Machine-learning estimates, not calculations

[ML-estimated HSE06] HfO2 [Pca21], F interstitial and the C_O substitutional defect side by side (remark: shallow levels aren't counted): -1/-3 level relative to the VBM = 3.72 eV